Estimated by a model fitted to DFT

The Lu_Zr-W_Hf complex in HfZrO4 (Pc) (an ordered alloy) was studied in ML-predicted HSE06, where its pair binding energy (Lu_Zr(-1) + W_Hf(0) → Lu_Zr–W_Hf(-1)) equals 0.09 eV.
Within ML-estimated r2SCAN, Cl_C with a neighbouring V_C in charge state -1 in SiC (P63mc) (4H) is found to have an activation energy for migration of 3.81 eV.
Within ML-predicted HSE06, Sn substituting for Ga paired with an extra, interstitial Be atom in zinc-blende GaAs is found to have a binding energy at E_F = the valence band's top of -0.73 eV.
W at a site normally held by Zr immediately neighbouring As occupying one O site in m-ZrO2 was studied in ML-predicted HSE06 (remark: shallow levels aren't counted), where its E(-1/-2) − E_VBM equals 4.86 eV.
The Ca_Al-Fe_Al complex in α-Al2O3 was studied in ML-HSE06, where its fixed-charge binding energy (q = +2) equals 0.47 eV.
C on Hf's site next to Si on Hf's site in m-HfO2 was studied in ML-HSE06, where its binding energy for E_F pinned at the host's own trapped hole's level equals 0.97 eV.